Estimates for ideal, clean interfaces

## InTe (100)/CuGaS2 (110)
estimated r2SCAN+rVV10 results
remark: this method failed a lab check: work of separation
work of separation per unit area: 0.5 J/m^2

## RbDyO2 (10-11)/CaO (100)
estimated r2SCAN+rVV10 results
work of separation per unit area: 0.47 J/m^2

## Ir3Si (110)/Ba3GeO (010)
estimated r2SCAN+rVV10 results
remark: this method failed a lab check: work of separation
work of separation per unit area: 2.15 J/m^2

## MgSiN2 (010)/cubic C (110)
estimated r2SCAN+rVV10 results
work of separation per unit area: 2.19 J/m^2

## Pm-3m LaPb3(100) on P63/mmc Be(10-10)
estimated r2SCAN+rVV10 results
work of separation per unit area: 2.12 J/m^2

## CoGa3 (111)/AcCl3 (10-10)
estimated r2SCAN+rVV10 results
remark: this method failed a lab check: work of separation
work of separation per unit area: 0.4 J/m^2

## LiPd (0001)/RbYS2 (0001)
estimated r2SCAN+rVV10 results
remark: this method failed a lab check: work of separation
work of separation per unit area: 0.38 J/m^2

## hexagonal BN (0001)/RuTe2 (111)
estimated r2SCAN+rVV10 results
work of separation per unit area: 0.33 J/m^2

## I4/mmm WSi2(001) on C2/m Nb2Se(001)
estimated r2SCAN+rVV10 results
work of separation per unit area: 1.87 J/m^2

## Pm-3m ErMg(100) on P-3m1 Ge2Sb2Te5(0001)
estimated r2SCAN+rVV10 results
remark: this method failed a lab check: work of separation
work of separation per unit area: 2.65 J/m^2

## SrCN2 (11-20)/SrBi2Ta2O9 (110)
estimated r2SCAN+rVV10 results
work of separation per unit area: 1.12 J/m^2

## TaRu (111)/TaC (100)
estimated r2SCAN+rVV10 results
work of separation per unit area: 3.32 J/m^2

## RbI (100)/Sb2Te3 (0001)
estimated r2SCAN+rVV10 results
work of separation per unit area: 0.21 J/m^2

## Zr (10-11)/MgV2O6 (001)
estimated r2SCAN+rVV10 results
remark: this method failed a lab check: work of separation
work of separation per unit area: 3.5 J/m^2

## Na (110) on a TiAl-terminated antiperovskite-structured Ti3AlC (111) substrate
estimated r2SCAN+rVV10 results
remark: this method has passed no lab check, and failed one on pairs that react
interface separation energy: 1.21 J/m^2

## R-3m LaCuO2(01-12) on P-4m2 InGaAs2(001) [zincblende (100)]
estimated r2SCAN+rVV10 results
work of separation per unit area: 0.97 J/m^2

## CuZn (110) on a MnP-structured IrSi (011) substrate
estimated r2SCAN+rVV10 results
remark: this method has passed no lab check, and failed one on pairs that react
interface separation energy: 2.64 J/m^2

## NiAl (110) on a MnP-structured NiGe (011) substrate
estimated r2SCAN+rVV10 results
remark: this method has passed no lab check, and failed one on pairs that react
interface separation energy: 2.55 J/m^2

## Gd2BiO2 (001)/TiO (20-1)
estimated r2SCAN+rVV10 results
work of separation per unit area: 2.46 J/m^2

## V(110) on VC(001) (rock salt structure)
estimated r2SCAN+rVV10 results
remark: this method has passed no lab check, and failed one on pairs that react
interface separation energy: 4.83 J/m^2

## Ir2Si (001)/tetragonal YSi2 (101)
estimated r2SCAN+rVV10 results
work of separation per unit area: 3.54 J/m^2

## I41/amd Zr9S2(001) on P63/mmc Tc(0001)
estimated r2SCAN+rVV10 results
work of separation per unit area: 4.19 J/m^2

## WSi2 (110)/CaNb2O4 (010)
estimated r2SCAN+rVV10 results
remark: this method failed a lab check: work of separation
work of separation per unit area: 1.36 J/m^2

## Nb (100)/Sr3BiN (100)
estimated r2SCAN+rVV10 results
remark: this method failed a lab check: work of separation
work of separation per unit area: 1.57 J/m^2

## Ti3SiC2 (0001)/Nb6C5 (11-1)
estimated r2SCAN+rVV10 results
work of separation per unit area: 4.05 J/m^2

## HfMo2 (110)/HgF2 (110)
estimated r2SCAN+rVV10 results
remark: this method failed a lab check: work of separation
work of separation per unit area: 4.97 J/m^2

## TaGe2 (10-11)/LuPd (110)
estimated r2SCAN+rVV10 results
work of separation per unit area: 2.84 J/m^2

## Ti4O5 (100)/Tl (10-10)
estimated r2SCAN+rVV10 results
work of separation per unit area: 1.14 J/m^2

## I4/mmm VNi3(001) on P63mc ZnS(10-10) [4H polytype]
estimated r2SCAN+rVV10 results
remark: this method failed a lab check: work of separation
work of separation per unit area: 2.01 J/m^2

## Sn (100)/YGe (010)
estimated r2SCAN+rVV10 results
work of separation per unit area: 1.57 J/m^2

## Nb (110)/InTe (110)
estimated r2SCAN+rVV10 results
work of separation per unit area: 2.29 J/m^2

## P21212 Pd7Se4(110) on P63/mmc Ti2AlC(0001)
estimated r2SCAN+rVV10 results
work of separation per unit area: 4.24 J/m^2